Estimates, from a fitted model

Example 2.3. TmBr3 (thulium(III) bromide) (R-3) has an ML-estimated in-plane lattice constant of 7.2 Å.
Does anyone have the ML-estimated lattice parameter a of NiFe0.65Al1.35O4 (Fd-3m) handy?
It's 7.17 Å.